Machine-learning estimates, not calculations

Formula  Theory  Remark  Work of separation (WoS) [J/m^2]
tetragonal iron palladium (001) on orthorhombic zirconium disilicide (021)  surrogate r²SCAN+rVV10  -  3.79
tetragonal CuPN2(110) on hexagonal zinc sulfide (10-10)  surrogate r²SCAN+rVV10  -  0.81
orthorhombic Nb3B4(001) on cubic KHgF3(100)  surrogate r²SCAN+rVV10  this method failed a lab check: work of separation  4.25
cubic zirconium dodecaboride (100) on monoclinic tantalum oxynitride (100)  surrogate r²SCAN+rVV10  this method failed a lab check: work of separation  2.31
cubic zirconium carbide (100) on cubic potassium fluoride (100)  surrogate r²SCAN+rVV10  this method failed a lab check: work of separation  0.4
tetragonal lanthanum copper oxysulfide (001) on cubic silver chloride (100)  surrogate r²SCAN+rVV10  -  1.2
rhombohedral nickel(II) sulfide (10-11) on orthorhombic phosphorus(010)  surrogate r²SCAN+rVV10  this method failed a lab check: work of separation  0.47
tetragonal barium trisulfide (100) on rhombohedral indium fluoride (11-20)  surrogate r²SCAN+rVV10  -  1.2
tetragonal iron platinum (101) on tetragonal copper gallium sulfide (101)  surrogate r²SCAN+rVV10  this method failed a lab check: work of separation  1.43
Pnma Co2Si(001) on F-43m BN(100)  surrogate r²SCAN+rVV10  this method failed a lab check: work of separation  3.99
orthorhombic yttrium monosilicide (010) on hexagonal BaAgP(10-12)  surrogate r²SCAN+rVV10  this method failed a lab check: work of separation  1.41
cubic FeNi3(100) on cubic strontium chloride (111)  surrogate r²SCAN+rVV10  this method failed a lab check: work of separation  0.66